Machine-learning estimates for known or invented materials.

| Formula | Symmetry | Case | Theory | Remark | Result |
|---|---|---|---|---|---|
| GaIn3N4 | Pmn21 | Mg on Ga's site, in the growth that favours it most | ML-r²SCAN with HSE06 band edges | further charges may be stable | formation energy for EF in the middle of the band gap 1.2 eV |
| LiMgInF6 | P321 | F vacancy | ML-r²SCAN with HSE06 band edges | further charges may be stable | (0/−) level relative to the valence band maximum 6.2 eV |
| Ti₃AlC₂ contact to CdSe(0001) | - | - | ML-r²SCAN with HSE06 band edges | this method failed a lab check | ΦBn -0.4 eV |
| Na4Si9Ge3B4O32 | P1 | temperature: 300 | ML-r²SCAN | - | directionally averaged lattice thermal conductivity κl at room temperature for a monoisotopic composition (Peierls–Boltzmann equation, r2SCAN) 2.4 W m⁻¹ K⁻¹ |
| In₂GeSe | I-42d | Se_In | ML-DD-RSH-CAM | further charges may be stable | (+/0) level relative to the valence band maximum 0.1 eV |
| Li(110) on an Y₂Si₂O₇(110) (thortveitite structure) substrate | - | - | ML-r²SCAN+rVV10 | this method failed a lab check | interfacial cleavage energy 1.0 J m-2 |
| Cr5Nb3Bi4 | P4mm | - | ML-r²SCAN | - | Drude plasma energy ħΩ_p 2.8 eV |
| Na₄VCo₇Br₄F₁₆ | P-3m1 | - | ML-r²SCAN+U | - | estimated bandgap 1.7 eV |
| Pmc2₁ ScAlN₂(010) [wurtzite (10-10)]/P6₃mc ZnS(0001)B [4H polytype] interface, fit 3 | - | - | ML-r²SCAN+rVV10 with HSE06 band edges | - | valence band offset Ev(ScAlN₂) − Ev(ZnS) -0.1 eV |
| TlBi₄In₆AlS₁₈ | Pm | neutral V_S, μ_S at the S-rich limit | ML-HSE06+D3 | - | formation energy E_f 0.7 eV |
| a-Zr₀.₉Si₀.₁O₂/GaN | - | - | ML-r²SCAN with hybrid band edges | a learned potential made the glass; this method failed a lab check | conduction band offset Ec(Zr₀.₉Si₀.₁O₂) − Ec(GaN) 1.5 eV |
| Tb₅C₃N | P6₃/mmc | - | ML-r²SCAN | - | average linear thermal expansivity at room temperature 9 ×10⁻⁶ K⁻¹ |
| P-3m1 CaO₂H₂(0001)/F-43m TmMnSb(100) interface | - | - | ML-r²SCAN+rVV10 with HSE06 band edges | 4f levels left out | valence band offset Ev(CaO₂H₂) − Ev(TmMnSb) -4.7 eV |
| SrMgF₄ | Pnma | - | ML-r²SCAN | without LO-TO splitting | highest optical phonon frequency at Γ 545 cm^-1 |
| SrSe3 | P21 | (101) surface, from the bulk band edges | ML-HSE06 | - | ionization potential (IP) 5.3 eV |
| YScZrO5 | Cmc21 | Zr vacancy | ML-HSE06 | further charges may be stable | (0/−) level relative to the valence band maximum 1.7 eV |
| Tl₇GeO₁₂ | I-4m2 | - | ML-r²SCAN | - | electrical resistivity at 300 K 32 μΩ-cm |
| Co₃InP | Pm-3m | (210) surface | ML-r²SCAN | - | work function 4.5 eV |
| ZrInAs | P-6m2 | - | ML-r²SCAN | - | Drude plasma energy ħΩ_p 4.1 eV |
| Al₃Zr/a-HfO₂ | - | - | ML-r²SCAN | a learned potential made the glass | W_sep (unrelaxed) 2.0 J m-2 |
| YNiIn₃ | Pnma | - | ML-r²SCAN | - | electrical resistivity at 300 K 27 μΩ-cm |
| amorphous Si82Y18 oxynitride with 28% N | - | - | ML-r²SCAN | a learned potential made the glass | ε(0) 8 |
| monolayer GeSe on Ag(110) | - | - | ML-r²SCAN+rVV10 with HSE06 band edges | this method failed a lab check | ΦBn 0.7 eV |
| Be₃Zn₉Ga₄Te₂Se₁₆ | I-42m | temperature: 300 | ML-r²SCAN+rVV10 | - | directionally averaged lattice thermal conductivity κl at room temperature for a monoisotopic composition (Peierls–Boltzmann equation, r2SCAN) 10 W m⁻¹ K⁻¹ |
| Ba₇Be₃₆SiAs₂₉P | Cm | (010) surface | ML-r²SCAN | - | ionization potential (IP) 4.3 eV |
| Ni₃B contact to Si(110), with segregated Y | - | - | ML-r²SCAN | - | interfacial energy γ -0.3 J m-2 |
| Pm-3m Ca₃BiN(110)/Pa-3 PdSb₂(100) junction | - | - | ML-r²SCAN+rVV10 | this method failed a lab check | work of separation (WoS) 0.9 J m-2 |
| Rb₂LiRhH₆ | P-3m1 | - | ML-r²SCAN, quasi-harmonic to first order | - | r²SCAN orientation-averaged coefficient of linear thermal expansion at room temperature 30 ×10⁻⁶ K⁻¹ |
| Sr₃Cu₄Si₄ | Immm | - | ML-r²SCAN | - | formation energy per atom -0.3 eV per atom |
| non-crystalline Ta–Sb–S (13 at.% Ta, 59 at.% Sb and 28 at.% S) | - | - | ML-r²SCAN+rVV10 | a learned potential made the glass | material density 5.9 g/cc |
| Ba₂AlC | I-42d | - | ML-HSE06 | - | estimated bandgap 0.0 eV |
| RbCu2TaSe4 | Ama2 | - | ML-r²SCAN | - | static k value 8 |